ML estimates for materials that may not exist (not first-principles results).

When the BaMg2As2(0001)/YCrO3(110) heterointerface is calculated with ML-r2SCAN+rVV10 with HSE06 band edges, the band offset VBM(film) − VBM(substrate) is 2.10 eV.